Estimated by a model fitted to DFT

* 4H-SiC, Bi_C-C_i pair: ML-HSE06 fixed-charge binding energy for Bi_C(+1) + C_i(-1) → Bi_C–C_i(0) 1.27 eV
* sinoite (Si2N2O), single C atom replacing O with substitutional Be on the Si site as its nearest neighbour: ML-predicted HSE06 (remark: shallow levels aren't counted) thermodynamic +2/+1 level above the valence band 1.08 eV